These calculated values have been blurred a little, so none is exact

We ran approximate HSE06 on the nearest-neighbour pair of Mg on the Ga sublattice and an interstitial Be atom in wurtzite GaN and found that its binding energy at E_F = mid-gap is 1.08 eV.